Estimates for ideal, clean interfaces

Mg-terminated KMgF3 (001) (cubic perovskite type) covered by Al3Sc (111)
functional: estimated r2SCAN+rVV10
remark: this method failed a lab check: a work of adhesion's change between two substrates
work of separation: 0.57 J/m²

Cr2AlC (0001) (P63/mmc) grown on YGa2 (11-20) (P6/mmm)
functional: estimated r2SCAN+rVV10
work of separation: 3.83 J/m²

Mo3Te4 (01-12) (R-3) grown on Co2FeAl (110) (Fm-3m)
functional: estimated r2SCAN+rVV10
work of separation: 1.27 J/m²

Ta2Se (001) (P4/nmm) grown on ZrRh3 (110) (Pm-3m)
functional: estimated r2SCAN+rVV10
work of separation: 1.79 J/m²